Estimates for ideal, clean interfaces

compound & method & remark & result \\
\hline
Pm-3m NbO(100) on P6/mmm MgB2(10-11) & surrogate r2SCAN+rVV10 & - & interface separation energy 3.4 J m-2 \\
hexagonal YCu5(10-10)/face-centered cubic Pt(111) interface & surrogate r2SCAN+rVV10 & - & interface separation energy 4.5 J m-2 \\
rhombohedral B13C2(0001)/hexagonal WC(10-10) interface & surrogate r2SCAN+rVV10 & - & interface separation energy 4.4 J m-2 \\
P4/mmm SrNb4O6(001) on I-4 ZnGa2Te4(100) & surrogate r2SCAN+rVV10 & this method failed a lab check: work of separation & interface separation energy 0.9 J m-2 \\
B2 TmTl(110)/cubic Laves phase LuIr2(110) interface & surrogate r2SCAN+rVV10 & - & interface separation energy 3.5 J m-2 \\
rhombohedral CuRhO2(10-11)/monoclinic Ga2O3(100) interface & surrogate r2SCAN+rVV10 & - & interface separation energy 1.4 J m-2 \\
monoclinic Pt5Se4(001)/cubic K2PdCl6(100) interface & surrogate r2SCAN+rVV10 & this method failed a lab check: work of separation & interface separation energy 0.3 J m-2 \\
hexagonal ZrB2(0001)/rhombohedral NiTiO3(0001) interface & surrogate r2SCAN+rVV10 & this method failed a lab check: work of separation & interface separation energy 3 J m-2 \\
B3 BeTe(100)/cubic SrO(100) interface & surrogate r2SCAN+rVV10 & - & interface separation energy 1.2 J m-2 \\
Im-3m Ta(110) on R-3m RbLaSe2(10-14) & surrogate r2SCAN+rVV10 & this method failed a lab check: work of separation & interface separation energy 1.2 J m-2 \\
hexagonal TaSi2(10-10)/orthorhombic Ru5Si3(010) interface & surrogate r2SCAN+rVV10 & - & interface separation energy 4.7 J m-2 \\
tetragonal CoPt(100)/tetragonal Ba4As2O(001) interface & surrogate r2SCAN+rVV10 & this method failed a lab check: work of separation & interface separation energy 1.8 J m-2 \\
hexagonal MoP(10-10)/rutile-type IrO2(100) interface & surrogate r2SCAN+rVV10 & - & interface separation energy 2.7 J m-2 \\
CrB-type TaB(010)/tetragonal PdHg(101) interface & surrogate r2SCAN+rVV10 & - & interface separation energy 3.7 J m-2 \\
cubic La(111)/trigonal CaMg2Sb2(0001) interface & surrogate r2SCAN+rVV10 & this method failed a lab check: work of separation & interface separation energy 1.3 J m-2 \\
V(110) on CeO2(110) (fluorite structure) & surrogate r2SCAN+rVV10 & this method failed a lab check: a work of adhesion's change between two substrates & work of interfacial separation per unit area 3.3 J m-2 \\
tetragonal Ta2Se(001)/cubic Ca3SnO(110) interface & surrogate r2SCAN+rVV10 & this method failed a lab check: work of separation & interface separation energy 0.7 J m-2 \\
tetragonal Nb4O5(201)/hexagonal NiSb(0001) interface & surrogate r2SCAN+rVV10 & - & interface separation energy 2.4 J m-2 \\
hexagonal Mg(0001)/α-Tl(10-11) interface & surrogate r2SCAN+rVV10 & - & interface separation energy 1 J m-2 \\
cubic TiN(100)/monoclinic NdPO4(001) interface & surrogate r2SCAN+rVV10 & this method failed a lab check: work of separation & interface separation energy 1.2 J m-2 \\
cubic Pd3Sn(111)/L12 NbRh3(111) interface & surrogate r2SCAN+rVV10 & - & interface separation energy 4.2 J m-2 \\
V(110) bonded to B-type pentoxide-structured Nb2O5(100) & surrogate r2SCAN+rVV10 & this method failed a lab check: a work of adhesion's change between two substrates & work of interfacial separation per unit area 3.9 J m-2 \\
bcc Cs(111)/hexagonal Li3P(0001) interface & surrogate r2SCAN+rVV10 & this method failed a lab check: work of separation & interface separation energy 0.3 J m-2 \\
hexagonal LaCu2(0001)/tetragonal Rb2HgO2(101) interface & surrogate r2SCAN+rVV10 & this method failed a lab check: work of separation & interface separation energy 2.1 J m-2 \\
orthorhombic GeS(100)/tetragonal MgH2(101) interface & surrogate r2SCAN+rVV10 & - & interface separation energy 0.4 J m-2 \\
cubic CoAl(100)/hexagonal Pt2Si3(0001) interface & surrogate r2SCAN+rVV10 & - & interface separation energy 5.1 J m-2 \\
H-phase Ti2AlN(0001)/hexagonal FeSn(20-21) interface & surrogate r2SCAN+rVV10 & - & interface separation energy 3.7 J m-2 \\
cubic AuZn(100)/rhombohedral Bi3Se4(0001) interface & surrogate r2SCAN+rVV10 & - & interface separation energy 1.3 J m-2 \\
hexagonal Ru(0001)/CaFe2O4-type SrY2O4(100) interface & surrogate r2SCAN+rVV10 & this method failed a lab check: work of separation & interface separation energy 0.9 J m-2 \\
Pnma NiGe(101) on P63mc PbI2(0001) [4H polytype] & surrogate r2SCAN+rVV10 & this method failed a lab check: work of separation & interface separation energy 0.6 J m-2 \\
Ag(111) bonded to rock salt-structured ZrC(001) & surrogate r2SCAN+rVV10 & this method has passed no lab check, and failed one on pairs that react & work of interfacial separation per unit area 1.6 J m-2 \\
tetragonal CoPt(001)/rhombohedral BiFeO3(11-20) interface & surrogate r2SCAN+rVV10 & this method failed a lab check: work of separation & interface separation energy 2.6 J m-2 \\